Estimated by a model fitted to DFT

crystal, symmetry, case, functional, binding energy (positive if they attract) (Fermi level at the valence band's top) [eV]
alpha-aluminium oxide, No. 167, iron–copper complex (Fe_i–Cu_i), surrogate HSE06, -2.28